## Mg0.8125Zn0.1875Se–AlAs heterointerface grown on In0.375Ga0.625As(001)
ML-HSE06 with spin–orbit coupling results
remark: this method failed a lab check
hole barrier from the first layer into the second: -1.33 eV

## trigonal PrTeI (#164)
ML-rev-vdW-DF2 results
energy of formation: -1.41 eV per atom

## ScPdSb(100)/PbZrO3(001) interface
ML-r²SCAN+rVV10 with HSE06 band edges results
valence offset (film less substrate): 3.27 eV

## Cr(100)/Ge(111) contact, coincidence cell 2
ML-r²SCAN+rVV10 with HSE06 band edges results
remark: this method failed a lab check
electron barrier: 0.69 eV

## Sr2AgAsTe (P63/mmc)
ML-r²SCAN+rVV10 results
predicted band gap: 0.80 eV

## amorphous Si55Ti45 oxide
an ML model of a learned potential results
density: 2.84 g/cm³

## Sr impurity in Ru at T = 550 K
ML-r²SCAN results
free energy of segregation to grain boundaries: -1.68 eV

## orthorhombic palladium chloride PdCl4 (#43)
ML-r²SCAN results
hole mass: 4.0 m_e

## MgPdAs (F-43m)
ML-r²SCAN results
bulk modulus: 97 GPa

## monoclinic SrAlO3H (#14)
ML-r²SCAN results
predicted band gap: 5.01 eV

## triclinic C28H16N4O2S2 (#2)
ML-GW (G0W0 from r²SCAN) results
predicted band gap: 3.59 eV

## monoclinic Pb11Te5O26 (#12)
ML-r²SCAN results
bulk modulus: 78 GPa

## In2SiS5 (Pnma)
ML-r²SCAN results
mean linear thermal expansion at 300 K: 11.0 ppm/K

## amorphous Si49B26Ba25 oxide
ML-r²SCAN+rVV10 results
remark: a learned potential made the glass
density: 3.28 g/cm³

## PdCoO2 on 3C-SiC(001)
ML-r²SCAN results
interface energy: -2.79 J/m²

## (011) orthorhombic intermetallic Pt10Zn7Ga3 surface (#25)
ML-r²SCAN results
work function: 4.79 eV